Task: estimate the ML model of a dielectric-dependent hybrid + spin-orbit coupling result for the β-AlIn₀.₂₅Ga₀.₇₅O₃/β-Al₁.₅In₀.₅O₃ heterojunction on β-Al₁.₂₅In₀.₂₅Ga₀.₅O₃(2̄01) (remark: this method failed a lab check).
Answer: electron barrier from β-AlIn₀.₂₅Ga₀.₇₅O₃ into β-Al₁.₅In₀.₅O₃ 0.36 eV

Task: estimate the ML model of a dielectric-dependent hybrid + spin-orbit coupling result for the PbHfO₃/Ba₀.₅Sr₀.₅ZrO₃ heterojunction on GdScO₃(001) (remark: this method failed a lab check).
Answer: electron barrier from PbHfO₃ into Ba₀.₅Sr₀.₅ZrO₃ 1.05 eV

Q: What does an ML model of a dielectric-dependent hybrid + spin-orbit coupling give for the Ba₀.₅Pb₀.₅TiO₃/AgTaO₃ heterojunction on SrTiO₃(001) (remark: this method failed a lab check)?
A: The electron barrier from Ba₀.₅Pb₀.₅TiO₃ into AgTaO₃ is 0.34 eV.

Q: What does an ML model of a dielectric-dependent hybrid + spin-orbit coupling give for the β-Al₀.₇₅Ga₁.₂₅O₃/β-In₀.₂₅Ga₁.₇₅O₃ heterojunction on β-In₀.₂₅Ga₁.₇₅O₃(010) (remark: this method failed a lab check)?
A: The electron barrier from β-Al₀.₇₅Ga₁.₂₅O₃ into β-In₀.₂₅Ga₁.₇₅O₃ is -0.91 eV.